* K0.5Na0.5Ta0.75Nb0.25O3/PbGeO3 on BiSc0.75In0.25O3(001): an ML model of a dielectric-dependent hybrid with spin–orbit coupling (remark: this method failed a lab check) VBM of K0.5Na0.5Ta0.75Nb0.25O3 relative to PbGeO3 -0.79 eV
* interface of K0.5Na0.5TaO3 with Ba0.5Sr0.5TiO3 grown on Ba0.5Pb0.5TiO3(001): an ML model of a dielectric-dependent hybrid with spin–orbit coupling (remark: this method failed a lab check) VBM of K0.5Na0.5TaO3 relative to Ba0.5Sr0.5TiO3 -0.44 eV